compound; symmetry; functional; remark; result
strontium metaniobate; P-31m; ML-hybrid DFT (HSE06); without LO-TO splitting; ω_max(Γ) 757 cm⁻¹
Re20H15Br2LaO; P-1; ML-r2SCAN+rVV10; -; estimated bandgap 0.64 eV